Predictions of a model fitted to DFT for materials that may not exist:

According to ML-r2SCAN, Mn3CrNb2 (space group P-6m2, #187) has an interband ε_2 at 0.75 eV of 54.
According to ML-r2SCAN, Sb3Nb3Ru2 (space group Immm, #71) has an interband ε_2 at 0.75 eV of 33.1.
At the ML-r2SCAN level, Ga4MgMn2 (space group Immm, #71) shows an interband ε_2 at 0.75 eV of 38.6.
According to ML-r2SCAN, AuPtSc2 (space group Pmc21, #26) has an interband ε_2 at 0.75 eV of 50.8.
According to ML-r2SCAN, Ga7Ge9Te8 (space group R3m, #160) has an interband ε_2 at 0.75 eV of 1.94.
According to ML-r2SCAN, CoW2Nb (space group P4/mmm, #123) has an interband ε_2 at 0.75 eV of 52.
According to ML-r2SCAN, Mn3SiC (space group Pm-3m, #221) has an interband ε_2 at 0.75 eV of 38.2.
At the ML-r2SCAN level, Sn2CoPdLa (space group P21/m, #11) shows an interband ε_2 at 0.75 eV of 39.8.
At the ML-r2SCAN level, AlMo2TiC2 MAX phase shows an interband ε_2 at 0.75 eV of 29.4.
At the ML-r2SCAN level, NiZr3 (space group P4/mmm, #123) shows an interband ε_2 at 0.75 eV of 71.
According to ML-r2SCAN, Sn3CaBa (space group Cmce, #64) has an interband ε_2 at 0.75 eV of 18.5.
At the ML-r2SCAN level, Ga3Au4La2Si (space group P-4m2, #115) shows an interband ε_2 at 0.75 eV of 37.2.